## Li₅PaS₅ (C2/m)
ML-r2SCAN + SOC results
valence-band spin splitting: 0.00 meV

## ordered Hf₀.₅Ti₀.₅S₂ (P1̄)
ML-r2SCAN + SOC results
valence-band spin splitting: 0.00 meV

## LuAlTl6As4O12 (Imm2)
ML-r2SCAN + SOC results
valence-band spin splitting: 0.28 meV

## Na₂AgGe₉PSe₆ (P2₁/m)
ML-r2SCAN + SOC results
valence-band spin splitting: 0.00 meV

## C₁₀H₁₂O₄S (P2₁)
ML-r2SCAN + SOC results
valence-band spin splitting: 0.01 meV

## RbSrAs (P4/nmm)
ML-r2SCAN + SOC results
valence-band spin splitting: 0.00 meV

## Mg₂CoH₅ (I4mm)
ML-r2SCAN + SOC results
valence-band spin splitting: 2.80 meV

## BaCu₂GeTeSe₃ (Cc)
ML-r2SCAN + SOC results
valence-band spin splitting: 9.34 meV

## CsCd2I5 (P21/m)
ML-r2SCAN + SOC results
valence-band spin splitting: 0.00 meV

## Rb₂KTcS₄ (I4̄)
ML-r2SCAN + SOC results
valence-band spin splitting: 0.02 meV

## CaNb₂NiO₇ (Cmm2)
ML-r2SCAN + SOC results
valence-band spin splitting: 0.13 meV

## C₁₇H₈I₂F₄O₂ (P1̄)
ML-r2SCAN + SOC results
valence-band spin splitting: 0.00 meV